Formula & Symmetry & Functional & Remark & Maximum zone-center phonon frequency (no LO-TO splitting) [cm⁻¹] \\
\hline
BeNaP & P6_3/mmc & ML-r²SCAN & without LO-TO splitting & 650 \\